Values estimated by a neural network for real and hypothetical materials (not simulated directly)

ML-r²SCAN+rVV10 run on Ba₅Nb₄O₁₅(0001) with a β-Co(100) overlayer (remark: this method failed a lab check) finished: interfacial work of separation = 0.87 J/m^2